ML-r2SCAN+rVV10 predicts that monoclinic ScPt2In2 (space group C2/c) has a predicted band gap of 0.00 eV.
ML-DFT (r2SCAN) predicts that monoclinic KFe9O14 (space group P2_1/c) has a predicted band gap of 1.25 eV.